A fitted model's guesses for possibly hypothetical materials (not first-principles results).

We ran ML-r2SCAN+rVV10 on Cd₃Ga₃As₃P₂Se₅ (space group P-1, no. 2) (remark: without LO-TO splitting) and found that its maximum zone-center phonon frequency (no LO-TO splitting) is 402 cm-1. We ran ML-r²SCAN on protactinium nitride (space group Pm-3m, no. 221) (remark: without LO-TO splitting) and found that its maximum zone-center phonon frequency (no LO-TO splitting) is 252 cm-1. We ran ML-r²SCAN on DyMg₂Au (space group Cmcm, no. 63) (remark: without LO-TO splitting) and found that its maximum zone-center phonon frequency (no LO-TO splitting) is 254 cm-1. When TaYIrIn (space group F-43m, no. 216) is calculated with ML-r²SCAN (remark: without LO-TO splitting), the maximum zone-center phonon frequency (no LO-TO splitting) is 185 cm-1. When Nd₂Y₃Al₂Ga₃O₁₅ (space group P-1, no. 2) is calculated with ML-HSE06 (remark: without LO-TO splitting), the maximum zone-center phonon frequency (no LO-TO splitting) is 764 cm-1. When NiIn₂Te₄ (space group P-3m1, no. 164) is calculated with ML-r2SCAN+rVV10 (remark: without LO-TO splitting), the maximum zone-center phonon frequency (no LO-TO splitting) is 212 cm-1. When KMg₄P₃ (space group R-3m, no. 166) is calculated with ML-r²SCAN (remark: without LO-TO splitting), the maximum zone-center phonon frequency (no LO-TO splitting) is 370 cm-1. When CaHf₄Zr₂CdO₁₄ (space group P-1, no. 2) is calculated with ML-r²SCAN (remark: without LO-TO splitting), the maximum zone-center phonon frequency (no LO-TO splitting) is 774 cm-1.